Machine-learning estimates, not calculations

surrogate DFT-HSE06 predicts that Si on the Zn site complexed with Ti on the Zn site in ZnO has a binding energy E<sub>b</sub> (n-type limit, E<sub>F</sub> = E<sub>c</sub>, > 0 is attractive) of -0.46 eV.

ML-estimated DFT-HSE06 predicts that In on Hf's site next to Nb on Hf's site in monoclinic HfO2 [P21/c] has a binding energy E<sub>b</sub> (E<sub>F</sub> = E<sub>v</sub> + E<sub>g</sub>/2, > 0 is attractive) of 0.34 eV.

ML-DFT-HSE06 predicts that a native Si interstitial complexed with the vanadium interstitial in Si has a binding energy E<sub>b</sub> (Si<sub>i</sub> (q = -1) + vanadium<sub>i</sub> (q = 0) → (Si<sub>i</sub>-vanadium<sub>i</sub>) (q = -1), > 0 is attractive) of 2.45 eV.

estimated DFT-HSE06 predicts that Ga on the Ce site complexed with Sb on the Ce site in ceria (CeO<sub>2</sub>) has a binding energy E<sub>b</sub> (Ga<sub>Ce</sub> (q = +1) + Sb<sub>Ce</sub> (q = +1) → (Ga<sub>Ce</sub>-Sb<sub>Ce</sub>) (q = +2), > 0 is attractive) of 0.39 eV.

estimated DFT-HSE06 predicts that Be on the In site complexed with Zr on the In site in bixbyite In<sub>2</sub>O<sub>3</sub> [Ia-3] has a binding energy E<sub>b</sub> (Be<sub>In</sub> (q = -1) + Zr<sub>In</sub> (q = +1) → (Be<sub>In</sub>-Zr<sub>In</sub>) (q = 0), > 0 is attractive) of 0.52 eV.

ML-predicted DFT-HSE06 gives Si on Ga's site next to Te on O's site in InGaZnO4 [P2/m] (an ordered alloy) a binding energy E<sub>b</sub> (Si<sub>Ga</sub> (q = +1) + Te<sub>O</sub> (q = +2) → (Si<sub>Ga</sub>-Te<sub>O</sub>) (q = +3), > 0 is attractive) of -0.73 eV.

estimated DFT-HSE06 gives Cd on the In site complexed with Lu on the In site in InP a binding energy E<sub>b</sub> (E<sub>F</sub> = E<sub>v</sub> + E<sub>g</sub>/2, > 0 is attractive) of 0.01 eV.

ML-predicted DFT-HSE06 predicts that As on the Ge site complexed with the F interstitial in zinc blende SiGe (long-range-ordered alloy) has a binding energy E<sub>b</sub> (p-type limit, E<sub>F</sub> = E<sub>v</sub>, > 0 is attractive) of -0.24 eV.

ML-estimated DFT-HSE06 predicts that the F interstitial complexed with the Mn interstitial in zinc blende ZnS has a binding energy E<sub>b</sub> (F<sub>i</sub> (q = 0) + Mn<sub>i</sub> (q = +2) → (F<sub>i</sub>-Mn<sub>i</sub>) (q = +2), > 0 is attractive) of 1.27 eV.

ML-predicted DFT-HSE06 predicts that the Co interstitial complexed with the H interstitial in rutile SnO<sub>2</sub> has a binding energy E<sub>b</sub> (neutral defects, > 0 is attractive) of -0.16 eV.

ML-DFT-HSE06 predicts that As on the N site complexed with F on the N site in GaN has a binding energy E<sub>b</sub> (As<sub>N</sub> (q = 0) + F<sub>N</sub> (q = 0) → (As<sub>N</sub>-F<sub>N</sub>) (q = 0), > 0 is attractive) of 0.84 eV.

estimated DFT-HSE06 predicts that Nb on Hf's site next to a vacancy of O in HfSiO4 [I41/amd] has a binding energy E<sub>b</sub> (Nb<sub>Hf</sub> (q = +1) + v<sub>O</sub> (q = 0) → (Nb<sub>Hf</sub>-v<sub>O</sub>) (q = +1), > 0 is attractive) of 0.7 eV.

ML-predicted DFT-HSE06 predicts that Co on the Si site complexed with a missing C atom in β-SiC has a binding energy E<sub>b</sub> (E<sub>F</sub> = E<sub>v</sub> + E<sub>g</sub>/2, > 0 is attractive) of 2.18 eV.

surrogate DFT-HSE06 predicts that Sn on the Ca site complexed with Zn on the Ca site in fluorite CaF<sub>2</sub> has a binding energy E<sub>b</sub> (Sn<sub>Ca</sub> (q = +2) + Zn<sub>Ca</sub> (q = 0) → (Sn<sub>Ca</sub>-Zn<sub>Ca</sub>) (q = +2), > 0 is attractive) of 0.4 eV.

estimated DFT-HSE06 gives Ge on the Hf site complexed with Sc on the Zr site in HfZrO<sub>4</sub> [Pc] (long-range-ordered alloy) a binding energy E<sub>b</sub> (Ge<sub>Hf</sub> (q = -2) + Sc<sub>Zr</sub> (q = -1) → (Ge<sub>Hf</sub>-Sc<sub>Zr</sub>) (q = -3), > 0 is attractive) of -0.15 eV.

surrogate DFT-HSE06 gives Mo on the B site complexed with Mo on the B site in h-BN a binding energy E<sub>b</sub> (Mo<sub>B</sub> (q = 0) + Mo<sub>B</sub> (q = 0) → (Mo<sub>B</sub>-Mo<sub>B</sub>) (q = 0), > 0 is attractive) of 1.49 eV.

surrogate DFT-HSE06 predicts that S on C's site next to Ti on C's site in C [Fd-3m] has a binding energy E<sub>b</sub> (S<sub>C</sub> (q = 0) + Ti<sub>C</sub> (q = 0) → (S<sub>C</sub>-Ti<sub>C</sub>) (q = 0), > 0 is attractive) of 1.26 eV.

surrogate DFT-HSE06 gives Re on the La site complexed with Y on the La site in hexagonal La<sub>2</sub>O<sub>3</sub> a binding energy E<sub>b</sub> (Re<sub>La</sub> (q = +1) + Y<sub>La</sub> (q = 0) → (Re<sub>La</sub>-Y<sub>La</sub>) (q = +1), > 0 is attractive) of 0.16 eV.

surrogate DFT-HSE06 predicts that Mg on the In site complexed with Na on the In site in CuAu-I ordered InGaAs<sub>2</sub> (long-range-ordered alloy) has a binding energy E<sub>b</sub> (Mg<sub>In</sub> (q = -1) + Na<sub>In</sub> (q = 0) → (Mg<sub>In</sub>-Na<sub>In</sub>) (q = -1), > 0 is attractive) of 0.09 eV.

ML-estimated DFT-HSE06 predicts that Al on the Ga site complexed with the Li interstitial in GaAs has a binding energy E<sub>b</sub> (Al<sub>Ga</sub> (q = 0) + Li<sub>i</sub> (q = +1) → (Al<sub>Ga</sub>-Li<sub>i</sub>) (q = +1), > 0 is attractive) of -0.06 eV.

ML-DFT-HSE06 predicts that In on the W site complexed with the H interstitial in 2H-WSe<sub>2</sub> has a binding energy E<sub>b</sub> (In<sub>W</sub> (q = -1) + H<sub>i</sub> (q = +1) → (In<sub>W</sub>-H<sub>i</sub>) (q = 0), > 0 is attractive) of 0.63 eV.

ML-predicted DFT-HSE06 predicts that Ge on the Ga site complexed with Re on the Ga site in beta-Ga<sub>2</sub>O<sub>3</sub> has a binding energy E<sub>b</sub> (neutral defects, > 0 is attractive) of 0 eV.

ML-predicted DFT-HSE06 predicts that Sc on the Zr site complexed with Zr on the O site in monoclinic ZrO<sub>2</sub> [P2<sub>1</sub>/c] has a binding energy E<sub>b</sub> (neutral defects, > 0 is attractive) of 4.06 eV.

ML-predicted DFT-HSE06 gives C on the Si site complexed with K on the Si site in β-Si<sub>3</sub>N<sub>4</sub> [P6<sub>3</sub>/m] a binding energy E<sub>b</sub> (neutral defects, > 0 is attractive) of 2.25 eV.

estimated DFT-HSE06 predicts that Ga on the Al site complexed with the Cr interstitial in corundum (Al<sub>2</sub>O<sub>3</sub>) has a binding energy E<sub>b</sub> (Ga<sub>Al</sub> (q = 0) + Cr<sub>i</sub> (q = 0) → (Ga<sub>Al</sub>-Cr<sub>i</sub>) (q = 0), > 0 is attractive) of 0.35 eV.

ML-predicted DFT-HSE06 gives Cu on the Sn site complexed with La on the Sn site in α-SnO [P4/nmm] a binding energy E<sub>b</sub> (Cu<sub>Sn</sub> (q = -1) + La<sub>Sn</sub> (q = -1) → (Cu<sub>Sn</sub>-La<sub>Sn</sub>) (q = -2), > 0 is attractive) of 0.07 eV.

estimated DFT-HSE06 gives Zn on the Sr site complexed with the vanadium interstitial in antiferrodistortive SrTiO<sub>3</sub> a binding energy E<sub>b</sub> (Fermi level at the host's own trapped hole's level, > 0 is attractive) of 0.84 eV.

ML-predicted DFT-HSE06 predicts that La on the Cu site complexed with O on the Cu site in Cu<sub>2</sub>O [Pn-3m] has a binding energy E<sub>b</sub> (La<sub>Cu</sub> (q = +1) + O<sub>Cu</sub> (q = -1) → (La<sub>Cu</sub>-O<sub>Cu</sub>) (q = 0), > 0 is attractive) of 1.79 eV.

surrogate DFT-HSE06 gives N on the O site complexed with P on the Ge site in argutite (GeO<sub>2</sub>) a binding energy E<sub>b</sub> (N<sub>O</sub> (q = -1) + P<sub>Ge</sub> (q = +1) → (N<sub>O</sub>-P<sub>Ge</sub>) (q = 0), > 0 is attractive) of 0.91 eV.

estimated DFT-HSE06 gives In on the Ga site complexed with Mg on the Ga site in GaP a binding energy E<sub>b</sub> (n-type limit, E<sub>F</sub> = E<sub>c</sub>, > 0 is attractive) of 0 eV.